Q: What does ML-r²SCAN+rVV10 give for CaLiSb (F-43m)?
A: The Young's modulus is 53 GPa.

Q: What does ML-r²SCAN give for Ta7Si (Pmmm)?
A: The Young's modulus is 186 GPa.

Q: What does ML-r²SCAN give for CaCo8 (I4/mmm)?
A: The Young's modulus is 156 GPa.

Task: estimate the ML-r²SCAN result for Er2MnGe2 (C2/m).
Answer: Young's modulus 152 GPa

Task: estimate the ML-r²SCAN result for Zr3S2 (P-3m1).
Answer: Young's modulus 140 GPa

Q: What does ML-r²SCAN give for TbMn2Si4Ir2Rh2 (Pm)?
A: The Young's modulus is 224 GPa.

Q: What does ML-r²SCAN give for Sc5Cr2C7 (Cmmm)?
A: The Young's modulus is 252 GPa.

Q: What does ML-r²SCAN+rVV10 give for Ca2CuSi6Ge3Pt3 (Amm2)?
A: The Young's modulus is 123 GPa.